# Learned estimates of DFT results for materials that may not exist

Compound & Symmetry & Method & Room-temperature resistivity [micro-ohm cm] \\
\hline
Ta$_{3}$ZrC$_{4}$ & I4/mmm & ML-r2SCAN meta-GGA & 21.9 \\
MgNa$_{4}$ & R-3m & ML-r2SCAN meta-GGA & 9.0 \\
Co$_{2}$Fe$_{3}$Mn$_{15}$Hf$_{2}$ & F-43m & ML-r2SCAN meta-GGA & 135 \\
Sr2ZrTa2CuSn2 & P21 & ML-r2SCAN meta-GGA & 90 \\
CaAuNb4 & Cmcm & ML-r2SCAN meta-GGA & 52 \\
Zr$_{9}$Mg$_{2}$La$_{6}$Si$_{12}$C$_{4}$ & R3m & ML-GGA-PBEsol & 93 \\
V$_{3}$La$_{5}$O$_{7}$S$_{6}$ & Pmmn & ML-PBEsol with spin–orbit coupling & 169 \\
yttrium monocarbide & Pmmn & ML-r2SCAN meta-GGA & 82 \\
Ni$_{4}$MnGd & F-43m & ML-r2SCAN meta-GGA & 22.9 \\
Ba$_{11}$As$_{4}$Pd$_{2}$Pt & P1 & ML-r2SCAN meta-GGA & 191 \\
Ti$_{3}$GeC$_{2}$ MAX phase & - & ML-r2SCAN meta-GGA & 18.1 \\
Au$_{3}$NiBa$_{2}$ & Cm & ML-GGA-PBEsol & 43.8 \\
Zr$_{2}$Sc$_{5}$Te$_{2}$ & Cmce & ML-r2SCAN meta-GGA & 172 \\
WTiZrN$_{4}$ & P2/m & ML-r2SCAN meta-GGA & 62 \\
GaCoAs & F-43m & ML-r2SCAN meta-GGA & 22.5 \\
InCu$_{4}$Fe & P6$_{3}$mc & ML-GGA-PBEsol & 25.3 \\